Calculated results with some random noise added

* monoclinic HfO2 (P21/c), S on O's site next to Ti on Hf's site: approximate HSE06 hybrid DFT transition level ε(−1/−2) measured from the VBM 5.09 eV
* α-Al2O3, F–Ti defect pair (F_O–Ti_Al): approximate HSE06 hybrid DFT transition level ε(0/−2) measured from the VBM 7.86 eV
* diamond (C), substitutional P impurity (P_C): approximate HSE06 hybrid DFT transition level ε(+1/0) measured from the VBM 4.82 eV
* HfZrO4 (Pc, monoclinic), Ga–Sc defect pair (Ga_Hf–Sc_Hf), an ordered alloy: approximate HSE06 hybrid DFT (remark: the host may rearrange around Ga_Hf–Sc_Hf(0)) transition level ε(0/−2) measured from the VBM 1.49 eV